Crystal	Functional	Unrelaxed work of separation W_sep [J m-2]
Cu (100)/single-layer GeS	ML-r2SCAN+rVV10	1.27
IrTe2/single-layer phosphorene	ML-r2SCAN+rVV10	0.33
Zn (10-10)/single-layer GaS	ML-r2SCAN+rVV10	0.31
Ru (11-20)/single-layer Sb2Te3	ML-r2SCAN+rVV10	4.24
monolayer PtTe2 on NiTe2	ML-r2SCAN+rVV10	0.40
TaN (100)/single-layer HfSe2	ML-r2SCAN+rVV10	1.52
Ta (111)/single-layer BiOBr	ML-r2SCAN+rVV10	0.83
PtTe2/single-layer SnSe2	ML-r2SCAN+rVV10	0.31
Td-MoTe2/single-layer MoSSe (Se side down)	ML-r2SCAN+rVV10	0.27
ZrC (100)/single-layer ZrS2	ML-r2SCAN+rVV10	0.90
Ta2Se/single-layer HfSe2	ML-r2SCAN+rVV10	0.38
Nb (110)/single-layer SnS	ML-r2SCAN+rVV10	4.46